compound & space group & method & remark & result \\
\hline
orthorhombic Mg$_7$Cd$_7$Fe$_{26}$Pd$_{28}$Pt$_3$ & #22 & ML-r²SCAN & - & bulk modulus 144 GPa \\
cubic Sr$_{44}$Ag$_7$As$_{14}$Pd & #215 & ML-r2SCAN+rVV10 & - & formation energy -0.7 eV/atom \\
Al$_{0.57}$La$_{0.4}$Si$_{0.03}$O$_{1.515}$ glass & - & ML-r2SCAN+rVV10 & a learned potential made the glass & formation energy -3.5 eV/atom \\
monoclinic KMoSbO$_5$(120) slab & #14 & ML-r2SCAN+rVV10 & - & ionization potential 6.2 eV \\